Surrogate-model predictions for materials that may not exist (not first-principles results):

ML-r2SCAN+rVV10 run on Zn3P2S8 (P-3m1), at 300 K finished: isotopically pure lattice thermal conductivity = 1.73 W/(m K)